Neural-network predictions for materials that may not exist:

According to ML-r²SCAN+rVV10, a (111)-oriented Rh$_{2}$GeTe surface (Fm$\bar{3}$m) has an E$_{vac}$ − E$_{F}$ of 4.8 eV. At the ML-r²SCAN+rVV10 level, Sr3Ca3TiTe8 (R-3m) shows an estimated band gap of 0.6 eV. At the ML-HSE06 level, MoHfTaO$_{6}$ (Pna2$_{1}$) shows a low-frequency dielectric constant of 21. At the ML-r²SCAN+rVV10 with HSE06 band edges level, a TaC(100) contact to single-layer ZrSe$_{2}$ (remark: this method failed a lab check) shows an n-type Schottky barrier height of 0.2 eV. According to ML-r²SCAN+rVV10, amorphous Ag$_{29}$S$_{8}$Se$_{50}$Te$_{13}$ (remark: a learned potential made the glass) has a Young's modulus of 29 GPa. According to ML-RPBE, a (101)-oriented Sc$_{3}$SbO$_{7}$ surface (Cmcm) has an energy of oxygen adsorption with the revised Perdew–Burke–Ernzerhof (RPBE) functional of 2.1 eV. According to ML-r2SCAN, a (01$\bar{1}$2)-oriented magnesium zirconate surface (R3c) has a surface energy σ of 1.6 J/m^2. According to ML-r2SCAN, a (116)-oriented YZnGa$_{2}$Al surface (I$\bar{4}$m2) has a surface energy σ of 0.9 J/m^2. According to ML-r2SCAN, NbRh3 on AlSb(001) has a γ$_{int}$ of 0.1 J/m^2. At the ML-r²SCAN+rVV10 with HSE06 band edges level, a RuAl(110) contact to single-layer InSe (remark: this method failed a lab check) shows an n-type Schottky barrier height of 0.8 eV. At the ML-r2SCAN level, NbCrCo$_{2}$ (Fm$\bar{3}$m) shows a bulk modulus B of 194 GPa. According to ML-r2SCAN, the (11-3) surface of Ti2IrGe (P21/m) has an E$_{vac}$ − E$_{F}$ of 4.3 eV. According to ML-r2SCAN, ScCu on top of BAs(001) has a γ$_{int}$ of -0.5 J/m^2. According to an ML model of a dielectric-dependent hybrid with spin–orbit coupling, β-Al0.75In0.5Ga0.75O3/β-Al1.25In0.5Ga0.25O3 on β-Al0.75Ga1.25O3(010) (remark: this method failed a lab check) has an electron barrier from β-Al$_{0.75}$In$_{0.5}$Ga$_{0.75}$O$_{3}$ into β-Al$_{1.25}$In$_{0.5}$Ga$_{0.25}$O$_{3}$ of 0.5 eV. According to ML-r2SCAN, Pd at infinite dilution in titanium (Im$\bar{3}$m) has a solution energy relative to the elemental solute of -1.2 eV. At the ML-r2SCAN level, Ba$_{6}$NiSe$_{2}$ (P$\bar{6}$2m) shows a bulk modulus B of 19 GPa. According to ML-DD-RSH-CAM, Tl on Rb's site in RbTlO (C2/m) (remark: further charges may be stable) has a (+/0) donor level above the valence band of 0.9 eV. At the ML model of a dielectric-dependent hybrid with spin–orbit coupling level, the junction between β-In$_{0.25}$Al$_{0.75}$GaO$_{3}$ and β-In$_{0.5}$Al$_{1.5}$O$_{3}$ on β-Al$_{1.25}$In$_{0.25}$Ga$_{0.5}$O$_{3}$($\bar{2}$01) (remark: this method failed a lab check) shows an electron barrier from β-Al$_{0.75}$In$_{0.25}$GaO$_{3}$ into β-Al$_{1.5}$In$_{0.5}$O$_{3}$ of 0.5 eV. According to ML-r²SCAN+rVV10, AcAsSe$_{3}$ (Pna2$_{1}$) has an estimated band gap of 1.1 eV. According to ML-r2SCAN, VPt$_{2}$ on top of In$_{2}$AsP(001) has a γ$_{int}$ of 0.7 J/m^2. At the ML-r2SCAN level, a (001)-oriented BeMoPt$_{2}$ surface (P2$_{1}$/c) shows an E$_{vac}$ − E$_{F}$ of 5.0 eV. At the ML-r2SCAN level, MgB$_{2}$ on top of BeTe(110) shows a γ$_{int}$ of 0.6 J/m^2. According to ML-r²SCAN+rVV10, amorphous Al92Mg8 oxide (remark: a learned potential made the glass) has a density (d) of 3.1 g/cm3. According to ML-r²SCAN+rVV10, GaSb(110) (F$\bar{4}$3m) on NbIr$_{3}$(100) (Pm$\bar{3}$m) (remark: this method failed a lab check) has a work of separation per unit area of 3.2 J/m^2.